ML-r2SCAN+U predicts that VP2O7 (C2/c) (300 K) has a median mean free path of heat-carrying phonons of 35 nm.

ML-r²SCAN predicts that SrYTlTe2S3 (Pm) (300 K) has a median mean free path of heat-carrying phonons of 4 nm.